A fitted model's guesses for possibly hypothetical materials.

Q: What does ML-r²SCAN+rVV10 give for a (112)-oriented surface of Mg3Mn(BF4)8 (C2/m)?
A: The ionization potential is 8.01 eV.

Task: estimate the ML-r²SCAN+rVV10 result for the (110) surface of GeSn2N4 (Pna21).
Answer: ionization potential 5.49 eV

Task: estimate the ML-r²SCAN result for a (101)-oriented surface of ordered CsSn0.5Ge0.5 (I-4c2).
Answer: ionization potential 2.06 eV

Q: What does ML-r²SCAN give for a (10-14)-oriented surface of Tl8Ti5O14 (R-3c)?
A: The ionization potential is 5.14 eV.

Q: What does ML-r²SCAN give for a (0001)-oriented surface of GdZnPO (R-3m)?
A: The ionization potential is 4.45 eV.

Task: estimate the ML-r²SCAN result for a (100)-oriented surface of Sn3As8 (I213).
Answer: ionization potential 4.96 eV

Task: estimate the ML-r²SCAN+rVV10 result for the (20-21) surface of Pb3Mg3(TeO6)(PO4)2 (P321).
Answer: ionization potential 6.17 eV

Q: What does ML-r²SCAN give for a (001)-oriented surface of Li6Nb2O7 (P-1)?
A: The ionization potential is 1.67 eV.

Task: estimate the ML-r²SCAN result for a (10-10)-oriented surface of Mg2InGaO5 (P63/mmc).
Answer: ionization potential 5.94 eV

Task: estimate the ML-r²SCAN result for a (11-20)-oriented surface of indium antimonide (P63mc).
Answer: ionization potential 4.77 eV

Q: What does ML-r²SCAN+rVV10 give for the (101) surface of KTiBiMoO7 (P21/c)?
A: The ionization potential is 6.03 eV.

Q: What does ML-r²SCAN give for a (010)-oriented surface of SrAg2GeS4 (I222)?
A: The ionization potential is 5.49 eV.

Task: estimate the ML-r²SCAN+U+rVV10 result for a (101)-oriented surface of TlFeO(CO3) (P21212).
Answer: ionization potential 5.77 eV

Q: What does ML-r²SCAN+rVV10 give for a (111)-oriented surface of Na8SnAs4 (Fd-3m)?
A: The ionization potential is 2.93 eV.

Q: What does ML-r²SCAN+rVV10 give for a (001)-oriented surface of HgRuNOF6 (C2/m)?
A: The ionization potential is 7.12 eV.

Q: What does ML-r²SCAN give for the (10-14) surface of RbTbS2 (R-3m) (remark: 4f levels left out)?
A: The ionization potential is 4.77 eV.